BaHfxSn1−xO3 (x = 0.25)/BaSnxTi1−xO3 (x = 0.25) heterojunction on a (001) BaSnO3 substrate | an ML model of a dielectric-dependent hybrid with spin–orbit coupling (remark: this method failed a lab check) | electron barrier from the first layer into the second -0.70 eV
LiIn2F6 (space group P-1) | ML-r²SCAN+U (remark: without LO-TO splitting) | highest zone-center phonon 505 cm-1
trigonal Hf4Zr3 (space group P31m, trigonal) | ML-r2SCAN (remark: without LO-TO splitting) | highest zone-center phonon 174 cm-1
cubic BeCd3Se4 (space group P-43m, cubic), point defect F_i | an ML model of the study of a defect (r²SCAN+rVV10, against HSE06's band edges) (remark: further charges may be stable) | defect's formation energy in mid-gap, under the growth that favours it 1.54 eV
amorphous B0.8La0.2O1.5 on 4H-SiC | ML-r²SCAN with hybrid band edges (remark: a learned potential made the glass; this method failed a lab check) | electron barrier 2.61 eV
monoclinic Sr2InNbO6 (space group P21/c, monoclinic), point defect K_Sr, in the growth limit that most favours this defect | ML-r²SCAN with HSE06 band edges (remark: further charges may be stable) | formation energy with Fermi level in mid gap -0.08 eV
thallium(0001)–Ti-ended Ti2AlN(0001) (211 MAX structure) interface | ML-r²SCAN+rVV10 (remark: this method failed a lab check) | work of separation 2.44 J/m²
rhombohedral NbMoPdNi9 (space group R3m, rhombohedral) | ML-r2SCAN | shear modulus 95 GPa
rhombohedral La3ReB2Rh2N5 (space group R3, rhombohedral) | ML-HSE06 | predicted band gap 0.00 eV
CsSr4YAs4 (space group Cc), (10-1) surface, from the bulk band edges | ML-r²SCAN+rVV10 | ionization potential 2.98 eV
amorphous B0.6Ga0.4O0.91N0.39 on 4H-SiC | ML-r²SCAN with hybrid band edges (remark: a learned potential made the glass; this method failed a lab check) | electron barrier 1.15 eV
monoclinic Zr2TiRh4P4 (space group Pm, monoclinic) | ML-r2SCAN | shear modulus 83 GPa
monoclinic Rb2Re3Se6 (space group C2/c, monoclinic), temperature: 300 | ML-r²SCAN+rVV10 | mean lattice thermal conductivity with one isotope of each element at 300 K by the Boltzmann equation in r2SCAN 1.35 W/(m K)
PbO (space group P4/nmm), Gd on Pb's site | ML-r²SCAN+rVV10 with HSE06 band edges (remark: further charges may be stable; 4f levels left out) | transition level above valence band (+1/0) 1.87 eV
Hf5Ga3 on GaN(000-1) | ML-r²SCAN with HSE06 band edges (remark: this method failed a lab check) | electron barrier 0.78 eV
monoclinic barium dititanate (10-1)/orthorhombic indium(I) iodide (111) interface | ML-r²SCAN+rVV10 with HSE06 band edges | valence offset (film less substrate) -2.81 eV
ThGeTe (space group I4/mmm), (001) surface | ML-r2SCAN | work function 4.81 eV
tetragonal AlZnInS4 (space group I-4c2, tetragonal) | ML-r²SCANh | predicted band gap 3.35 eV
rhombohedral Mg11GaSe4S8 (space group R3, rhombohedral) | ML-r²SCAN+D4 | bulk modulus 59 GPa
monolayer WS2 on Mg(10-10) | ML-r²SCAN+rVV10 with HSE06 band edges (remark: this method failed a lab check) | electron barrier 0.39 eV
amorphous Al0.7Si0.3O1N0.43 on Si | ML-r²SCAN with hybrid band edges (remark: a learned potential made the glass; this method failed a lab check) | electron barrier 1.52 eV
rhombohedral germanium telluride (11-20)/anti-PbCl2-type cesium sulfide (001) interface | ML-r²SCAN+rVV10 with HSE06 band edges | valence offset (film less substrate) 0.78 eV
Ti2Ru4SnAl (space group I41/amd) | ML-r²SCAN+rVV10 | bulk modulus 232 GPa
amorphous Si81Al19 oxide | ML-HSE06 (remark: a learned potential made the glass) | predicted gap with tail states 6.12 eV